Estimates, from a fitted model

Tm4AlS9H3 is associated with an ML-estimated refractive index of 2.5.
Sc0.98Y0.02VO4; ML-estimated refractive index; 2.17
For the model, Rb0.96Na0.04Cl gets an ML-estimated refraction index of 1.51.